Estimates from a network trained on simulations for real and hypothetical materials (not first-principles results):

Within ML-r²SCAN+rVV10, a film of Pu2C3-type Y$_2$C$_3$(100) on orthorhombic PtO$_2$(110) (remark: this method failed a lab check) is found to have an ideal work of separation (W$_{sep}$) of 4.89 J m-2.
a (010)-oriented orthorhombic K1 La1 Nb4 O12 surface [Pmc2$_1$] was studied in ML-r2SCAN meta-GGA, where its IP equals 6.36 eV.
Within ML-r²SCAN+D3, As$_{28}$Te$_{72}$ glass (remark: a learned potential made the glass) is found to have an estimated electronic gap not counting tail states of 0.92 eV.
hexagonal Rh4 Si1 Y1 [P-6m2] was studied in ML-r2SCAN meta-GGA, where its bare plasma frequency ω$_{pl}$ equals 4.08 eV.
Within ML-r2SCAN meta-GGA, Ge$_{20}$Sb$_{19}$Se$_8$Te$_{53}$ glass (remark: a learned potential made the glass) is found to have a static dielectric constant of 35.2.
Within ML-r²SCAN+rVV10 with HSE06 band edges, L12 Ni$_3$Si(110) on top of rhombohedral RbSmS$_2$(0001), coincidence cell 2 (remark: this method failed a lab check; 4f levels left out) is found to have an E$_c$ − E$_F$ at the interface of 2.64 eV.
hexagonal Al14 La1 Ni2 Sc4 [P-6m2] was studied in ML-r2SCAN meta-GGA, where its bare plasma frequency ω$_{pl}$ equals 3.28 eV.
a film of cubic LaH$_2$(110) on hexagonal WC(10-10) was studied in ML-r²SCAN+rVV10 (remark: this method failed a lab check), where its ideal work of separation (W$_{sep}$) equals 2.30 J m-2.
A Cl-for-O substitution (Cl$_{\mathrm{O}}$) in orthorhombic Bi1 Lu1 O3 [Pnma] (in the growth that favours it most) was studied in ML-r²SCAN with HSE06 band edges (remark: further charges may be stable), where its formation energy (E$_F$ = E$_g$/2) equals 2.81 eV.
Mg5TeS4 [P21] was studied in ML-HSE06 hybrid DFT, where its formation energy equals -1.46 eV atom⁻¹.
The (101) surface of YGaCu3 [I4/mmm] was studied in ML-r2SCAN meta-GGA, where its F adsorption energy (r2SCAN) equals -2.28 eV.
The (110) surface of B4AsP3 [I-42m] was studied in ML-r2SCAN meta-GGA, where its specific surface energy equals 1.94 J m-2.
Within ML-r2SCAN meta-GGA, orthorhombic Hg2 Nd2 O5 [Pnma] is found to have an effective mass (holes) of 1.97 m₀.
Within ML-r²SCAN+rVV10, Fe(110) on TiSi2(010) (C54 structure) (remark: this method failed a lab check) is found to have a separation work of 3.91 J m-2.
triclinic (HfO)$_3$(AsO$_4$)$_2$·2H$_2$O [P-1] was studied in ML-r²SCAN+U, where its CBM effective mass equals 1.12 m₀.
monoclinic Au1 Sr1 Zn3 [C2/m] was studied in ML-r2SCAN meta-GGA, where its estimated E$_g$ equals 0.00 eV.
a (100)-oriented cubic Ca1 H48 K16 Li1 Mn6 V8 surface [Fm-3m] was studied in ML-r²SCAN+rVV10, where its specific surface energy equals 0.58 J m-2.
AlBaSrO$_x$N$_y$ glass (Al:Ba:Sr = 81:11:8, O:N = 69:31) was studied in ML-r2SCAN meta-GGA (remark: a learned potential made the glass), where its static dielectric constant equals 10.3.
Within an ML model of a dielectric-dependent hybrid with spin–orbit coupling, K$_{0.5}$Na$_{0.5}$SbO$_3$/LaAl$_{0.5}$Sc$_{0.5}$O$_3$ on CaTiO$_3$(001) (remark: this method failed a lab check) is found to have a conduction band discontinuity ΔE$_c$ (positive if higher in LaAl$_{0.5}$Sc$_{0.5}$O$_3$) of 3.95 eV.
Within ML-r2SCAN meta-GGA, monoclinic LiBaPO$_4$ (lithium barium phosphate) [P2$_1$] is found to have a static dielectric constant κ of 8.8.
C9H6N2O3 [P21/c] was studied in ML-r2SCAN meta-GGA, where its clamped-ion permittivity ε$_∞$ computed with the r2SCAN functional equals 3.34.
Pd(111)/single-layer Bi$_2$Te$_3$ was studied in ML-r²SCAN+rVV10, where its unrelaxed W$_{sep}$ equals 1.86 J m-2.
rhombohedral La1 S3 Tl3 [R-3] was studied in ML-r²SCAN+rVV10, where its G-modulus equals 12.0 GPa.
Within ML-RPBE, a (001)-oriented orthorhombic Ir1 Ni4 Sn4 surface [Immm] is found to have a RPBE-calculated sulfur adsorption energy ΔE_S* of -1.03 eV.